Surrogate-model predictions for known or invented materials.

With ML-r2SCAN, we obtain for ZrRu on CdTe(001) an interface energy per unit area of 0.65 J m-2.
Calculations on ScZn on Ga2AsP(110) with ML-r2SCAN yield an interface energy per unit area of -0.79 J m-2.
Calculations on Ta3Sn deposited on 6H-SiC(0001) with ML-r2SCAN yield an interface energy per unit area of 1.58 J m-2.
Calculations on TiZn3 on ZnO(0001) with ML-r2SCAN yield an interface energy per unit area of -1.06 J m-2.
With ML-r2SCAN, we obtain for NbPtSi on α-Ga2O3(0001) an interface energy per unit area of 0.24 J m-2.
Calculations on LuSi on ZnO(000-1) with ML-r2SCAN yield an interface energy per unit area of -5.40 J m-2.
With ML-r2SCAN, we obtain for Ni on α-Ga2O3(0001) an interface energy per unit area of 2.04 J m-2.
With ML-r2SCAN, we obtain for YIr2 deposited on Ge(111) an interface energy per unit area of 0.28 J m-2.
With ML-r2SCAN, we obtain for Hf5Sn3 deposited on Si(001), with W segregated at the interface an interface energy per unit area of 0.44 J m-2.
Calculations on La2Ni3 on CdSe(0001) with ML-r2SCAN yield an interface energy per unit area of -2.10 J m-2.
With ML-r2SCAN, we obtain for LaZn4 deposited on CdSe(10-10) an interface energy per unit area of -0.82 J m-2.
With ML-r2SCAN, we obtain for ErSi deposited on InAlAs2(001) an interface energy per unit area of -0.24 J m-2.